{"compound": "hexagonal Na5AuP2", "space_group": "P6_3/mmc, hexagonal", "method": "ML-r2SCAN + spin-orbit coupling", "valence spin splitting [meV]": 0.00}
{"compound": "CuAlBr4", "space_group": "I-4", "method": "ML-r2SCAN + spin-orbit coupling", "valence spin splitting [meV]": 2.36}
{"compound": "cubic Na2KScBr6", "space_group": "Fm-3m, cubic", "method": "ML-r2SCAN + spin-orbit coupling", "valence spin splitting [meV]": 0.00}
{"compound": "hexagonal ZrSi2N4", "space_group": "P6_122, hexagonal", "method": "ML-r2SCAN + spin-orbit coupling", "valence spin splitting [meV]": 0.22}
{"compound": "orthorhombic PBr7", "space_group": "Pnma, orthorhombic", "method": "ML-r2SCAN + spin-orbit coupling", "valence spin splitting [meV]": 0.00}
{"compound": "RbH2Cl3", "space_group": "C2/c", "method": "ML-r2SCAN + spin-orbit coupling", "valence spin splitting [meV]": 0.00}
{"compound": "orthorhombic RbNa2As", "space_group": "Pmmn, orthorhombic", "method": "ML-r2SCAN + spin-orbit coupling", "valence spin splitting [meV]": 0.00}
{"compound": "RbBaRhF6", "space_group": "Imma", "method": "ML-r2SCAN + spin-orbit coupling", "valence spin splitting [meV]": 0.00}
{"compound": "tetragonal Sr3EuCl8", "space_group": "I4/mmm, tetragonal", "method": "ML-r2SCAN + spin-orbit coupling", "valence spin splitting [meV]": 0.00}
{"compound": "orthorhombic SrTcO4Cl", "space_group": "Pmn2_1, orthorhombic", "method": "ML-r2SCAN + spin-orbit coupling", "valence spin splitting [meV]": 0.00}
{"compound": "monoclinic CaAs2O4", "space_group": "Cm, monoclinic", "method": "ML-r2SCAN + spin-orbit coupling", "valence spin splitting [meV]": 0.12}
{"compound": "trigonal Rb3N2Br6Cl3", "space_group": "P-3m1, trigonal", "method": "ML-r2SCAN + spin-orbit coupling", "valence spin splitting [meV]": 0.00}
{"compound": "K3Sc2RhC12S12", "space_group": "P1", "method": "ML-r2SCAN + spin-orbit coupling", "valence spin splitting [meV]": 3.09}
{"compound": "monoclinic Fr2TiNb3Br4F17", "space_group": "C2/m, monoclinic", "method": "ML-r2SCAN + spin-orbit coupling", "valence spin splitting [meV]": 0.00}
{"compound": "C14K14AuN5O2", "space_group": "P2/c", "method": "ML-r2SCAN + spin-orbit coupling", "valence spin splitting [meV]": 0.00}
{"compound": "BaSbF7", "space_group": "P21/m", "method": "ML-r2SCAN + spin-orbit coupling", "valence spin splitting [meV]": 0.00}
{"compound": "rhombohedral Ba3Hf6Zr3BeSe6Cl24", "space_group": "R-3c, rhombohedral", "method": "ML-r2SCAN + spin-orbit coupling", "valence spin splitting [meV]": 0.00}
{"compound": "orthorhombic VTe3I", "space_group": "Pmna, orthorhombic", "method": "ML-r2SCAN + spin-orbit coupling", "valence spin splitting [meV]": 0.00}
{"compound": "monoclinic MnB2S4", "space_group": "C2/m, monoclinic", "method": "ML-r2SCAN + spin-orbit coupling", "valence spin splitting [meV]": 0.00}
{"compound": "monoclinic SrYb(BN2)F2", "space_group": "Cm, monoclinic", "method": "ML-r2SCAN + spin-orbit coupling", "valence spin splitting [meV]": 5.36}
{"compound": "tetragonal BaPd2S3", "space_group": "P4_12_12, tetragonal", "method": "ML-r2SCAN + spin-orbit coupling", "valence spin splitting [meV]": 0.08}
{"compound": "orthorhombic PaSeBr3", "space_group": "Cmcm, orthorhombic", "method": "ML-r2SCAN + spin-orbit coupling", "valence spin splitting [meV]": 0.00}
{"compound": "rhombohedral Na3B6O10Cl", "space_group": "R3m, rhombohedral", "method": "ML-r2SCAN + spin-orbit coupling", "valence spin splitting [meV]": 0.26}
{"compound": "monoclinic FrK2SrMgF7", "space_group": "P2_1/c, monoclinic", "method": "ML-r2SCAN + spin-orbit coupling", "valence spin splitting [meV]": 0.00}